compound; functional; remark; Schottky barrier to the conduction band [eV]
Fm-3m Pb(100) on P212121 As2O5(101); ML-r²SCAN+rVV10 with HSE06 band edges; this method failed a lab check; 0.5
C2/c Cu₆Sn₅(100) deposited on I4/m Ba₂CaWO₆(112); ML-r²SCAN+rVV10 with HSE06 band edges; this method failed a lab check; 0.6
I4/mmm HfH₂(112) deposited on P6₃/mmc GaS(0001); ML-r²SCAN+rVV10 with HSE06 band edges; this method failed a lab check; 0.4
Cmcm TaB(010) deposited on R3̄m GeSb₂Te₄(0001); ML-r²SCAN+rVV10 with HSE06 band edges; this method failed a lab check; 0.0
P6₃/mmc Ru(101̄0) deposited on F4̄3m GaN(110); ML-r²SCAN+rVV10 with HSE06 band edges; this method failed a lab check; 1.1
Im3̄m W(110) deposited on F4̄3m ScAuSn(110); ML-r²SCAN+rVV10 with HSE06 band edges; this method failed a lab check; 0.2
Pbam Ru5Si3(110) on I-42d CuInTe2(110); ML-r²SCAN+rVV10 with HSE06 band edges; this method failed a lab check; 0.3
Fm-3m ErSb(100) on R-3m KNdTe2(10-11), fit 2; ML-r²SCAN+rVV10 with HSE06 band edges; "this method failed a lab check; 4f levels left out"; 0.5